Neither calculated nor measured, every value below is a machine-learned model's estimate of what the named method would find. Some random noise has been added.

Within surrogate HSE06, the binding energy for substitutional Zr on the Ge site and an extra Mn atom between lattice sites in adjacent positions in the germanium lattice (remark: all defects neutral) comes to 1.9 eV.
Applied to H at a site normally held by Ge paired with the Ti-on-Ge substitution at nearest-neighbour distance in germanium, surrogate HSE06 gives the defect-pair binding energy (all species neutral, positive for attraction) as about 1.57 eV.
Based on surrogate HSE06, the pair dissociation energy (energy needed to split the neutral pair into isolated neutral defects) for Cl substituting for Si adjacent to the Sn-on-Si substitution in silicon is estimated at about 0.5 eV.
Property: total neutral-cluster binding energy; system: a vacancy with three Sb and one Ga on neighbouring lattice sites in Si (Fd-3m); surrogate HSE06 value: 6.2 eV.
Checked the surrogate HSE06 complex binding energy (sum of the two neutral formation energies minus that of the neutral pair) for a single Sc interstitial paired with the Mn-on-Ge substitution at nearest-neighbour distance in SiGe and got about 2.4 eV.
We consider the nearest-neighbour pair of one Re atom in place of a host Si atom and Cd on the Si sublattice in SiGe, ordered as zinc blende (the real alloy is random), for which the surrogate HSE06 neutral complex binding energy is about 0.5 eV.
The surrogate HSE06 interstitial-to-cluster binding energy for the complex formed when Cu at an interstitial site joins the Ga4V cluster in Ge (Fd-3m) (remark: all defects neutral) is 2.61 eV.
Our surrogate HSE06 estimate of the attachment energy (one extra neutral interstitial joining a neutral cluster, positive if bound) for the defect in germanium made by adding a single Ta interstitial to a complex of one vacancy and two P on adjoining lattice sites is 3.55 eV.
Modelling interstitial Cl and the W interstitial side by side in Ge (Fd-3m) with surrogate HSE06, one finds that the neutral complex binding energy is about 0.3 eV.
This section concerns Sb occupying one Si site immediately neighbouring interstitial Zr in silicon, whose defect-pair binding energy (all species neutral, positive for attraction) in surrogate HSE06 is about 0.8 eV.
Surrogate HSE06 attachment energy (one extra neutral interstitial joining a neutral cluster, positive if bound) for the defect in silicon made by adding one Ni atom in an interstitial position to the vacancy-centred Se3V cluster: about 1.71 eV.
If surrogate HSE06 is used for a single Pt atom replacing Ge paired with the Mg_Ge substitutional defect at nearest-neighbour distance in SiGe (F-43m), the resulting binding energy (separated minus paired, all defects neutral) is 1.08 eV.
The entry for a cluster of one Al and two Sn substituted next to a vacancy in Si (Fd-3m) records the surrogate HSE06 total binding energy (fully separated minus clustered, neutral charge states throughout) as 2.73 eV.
The surrogate HSE06 prediction for the defect binding energy (pair and separate parts all uncharged, positive means bound) of the first-neighbour pair formed by interstitial Zr and the Cl-on-Ge substitution in Ge (Fd-3m) is 2.5 eV.
Within the surrogate HSE06 approximation, the attachment energy (one extra neutral interstitial joining a neutral cluster, positive if bound) for a single BeV defect in Ge (Fd-3m) with an extra B atom between lattice sites attached takes the value 5.0 eV.
Turning to SiGe, ordered as zinc blende (the real alloy is random) with an interstitial H atom sitting right next to interstitial Cu, the surrogate HSE06 pairing energy (isolated neutral defects minus neutral pair, positive if bound) amounts to about 1.1 eV.
According to surrogate HSE06, the capture energy (drop in energy on adding one neutral interstitial to the neutral cluster) for an extra O atom between lattice sites trapped by a vacancy decorated with two Te on adjacent substitutional sites in Ge (Fd-3m) equals 1.62 eV.
